Values estimated by a neural network for materials that may not exist

Within ML-HSE, glassy Si<sub>14</sub>As<sub>10</sub>Te<sub>27</sub>Se<sub>49</sub> (remark: a learned potential made the glass) is found to have a predicted electronic band gap ignoring tail states of 1.95 eV.
Within ML-r²SCAN, glassy 43.5TiO<sub>2</sub>·38.8SiO<sub>2</sub>·17.6Al<sub>2</sub>O<sub>3</sub> (remark: a learned potential made the glass) is found to have a predicted E<sub>g</sub> (with band tails) of 3.02 eV.
Within ML-r²SCAN+D3, glassy Ge<sub>22</sub>Si<sub>14</sub>Se<sub>10</sub>S<sub>54</sub> (remark: a learned potential made the glass) is found to have a predicted electronic band gap ignoring tail states of 2.32 eV.
glassy Ga<sub>11</sub>Ca<sub>10</sub>Si<sub>11</sub>Te<sub>68</sub> was studied in ML-HSE (remark: a learned potential made the glass), where its predicted electronic band gap ignoring tail states equals 1.65 eV.
Within ML-r²SCAN+D3, amorphous Sb20Ga7Te73 (remark: a learned potential made the glass) is found to have a predicted electronic band gap ignoring tail states of 0.90 eV.
glassy 86.9Ga<sub>2</sub>O<sub>3</sub>·13.1MgO was studied in ML-HSE (remark: a learned potential made the glass), where its predicted E<sub>g</sub> (with band tails) equals 4.08 eV.
Within ML-HSE, glassy Si<sub>8</sub>As<sub>17</sub>Se<sub>75</sub> (remark: a learned potential made the glass) is found to have a predicted electronic band gap ignoring tail states of 2.31 eV.
glassy 32.3Al<sub>2</sub>O<sub>3</sub>·42.5SiO<sub>2</sub>·18.1Ta<sub>2</sub>O<sub>5</sub>·7.1Y<sub>2</sub>O<sub>3</sub> was studied in ML-HSE (remark: a learned potential made the glass), where its predicted E<sub>g</sub> (with band tails) equals 5.12 eV.
Within ML-HSE, amorphous Si22Ge5Te39Se34 (remark: a learned potential made the glass) is found to have a predicted electronic band gap ignoring tail states of 1.93 eV.
glassy 36.6Al<sub>2</sub>O<sub>3</sub>·47.3SiO<sub>2</sub>·16Ta<sub>2</sub>O<sub>5</sub> was studied in ML-r²SCAN (remark: a learned potential made the glass), where its predicted E<sub>g</sub> (with band tails) equals 3.85 eV.
glassy 35.6MgO·33.3TiO<sub>2</sub>·11.1Y<sub>2</sub>O<sub>3</sub>·20SiO<sub>2</sub> was studied in ML-HSE (remark: a learned potential made the glass), where its predicted E<sub>g</sub> (with band tails) equals 4.57 eV.
glassy 30.3Ta<sub>2</sub>O<sub>5</sub>·48.5SiO<sub>2</sub>·21.2Y<sub>2</sub>O<sub>3</sub> was studied in ML-HSE (remark: a learned potential made the glass), where its predicted E<sub>g</sub> (with band tails) equals 5.06 eV.
glassy 55SiO<sub>2</sub>·25.5La<sub>2</sub>O<sub>3</sub>·8.7Al<sub>2</sub>O<sub>3</sub>·10.7TiO<sub>2</sub> was studied in ML-HSE (remark: a learned potential made the glass), where its predicted E<sub>g</sub> (with band tails) equals 5.07 eV.
glassy Bi<sub>42</sub>Si<sub>4</sub>Te<sub>39</sub>Se<sub>15</sub> was studied in ML-HSE (remark: a learned potential made the glass), where its predicted electronic band gap ignoring tail states equals 1.51 eV.
amorphous La28As26Y23Ti23 oxide was studied in ML-r²SCAN (remark: a learned potential made the glass), where its predicted E<sub>g</sub> (with band tails) equals 3.55 eV.
amorphous Sb21Si7Te43Se29 was studied in ML-r²SCAN+D3 (remark: a learned potential made the glass), where its predicted electronic band gap ignoring tail states equals 1.14 eV.
Within ML-r²SCAN, amorphous Si72Sr20Ta8 oxynitride with 16% N (remark: a learned potential made the glass) is found to have a predicted E<sub>g</sub> (with band tails) of 3.29 eV.
Within ML-HSE, glassy Ga<sub>10</sub>Ge<sub>18</sub>Si<sub>19</sub>Se<sub>53</sub> (remark: a learned potential made the glass) is found to have a predicted electronic band gap ignoring tail states of 2.17 eV.
Within ML-HSE, glassy Ge<sub>11</sub>As<sub>10</sub>S<sub>79</sub> (remark: a learned potential made the glass) is found to have a predicted electronic band gap ignoring tail states of 3.07 eV.
glassy 40.3Sc<sub>2</sub>O<sub>3</sub>·21Al<sub>2</sub>O<sub>3</sub>·38.7SiO<sub>2</sub> was studied in ML-HSE (remark: a learned potential made the glass), where its predicted E<sub>g</sub> (with band tails) equals 5.43 eV.
Within ML-HSE, glassy Ge<sub>38</sub>Si<sub>10</sub>Se<sub>52</sub> (remark: a learned potential made the glass) is found to have a predicted electronic band gap ignoring tail states of 1.99 eV.
amorphous As28Sc21Te35Se16 was studied in ML-r²SCAN+D3 (remark: a learned potential made the glass), where its predicted electronic band gap ignoring tail states equals 1.42 eV.
Within ML-HSE, glassy Ga<sub>7</sub>Si<sub>6</sub>Se<sub>87</sub> (remark: a learned potential made the glass) is found to have a predicted electronic band gap ignoring tail states of 2.09 eV.
glassy Ga<sub>11</sub>Ge<sub>42</sub>Si<sub>18</sub>Se<sub>21</sub>S<sub>8</sub> was studied in ML-HSE (remark: a learned potential made the glass), where its predicted electronic band gap ignoring tail states equals 1.79 eV.